Values estimated by a neural network for possibly hypothetical materials.

Formula, Symmetry, System, Functional, H adsorption energy (HSE06) [eV]
Rh6NiCa5, P63/mmc, (10-11) surface, an ML model of the study of adsorption in HSE06 (starting from r2SCAN's structures), -0.9